Learned estimates of DFT results (not calculations)

crystal; method; remark; static dielectric constant ε0
amorphous Si43Al36Ta21 oxynitride with 20% N; ML-r2SCAN; a learned potential made the glass; 8.5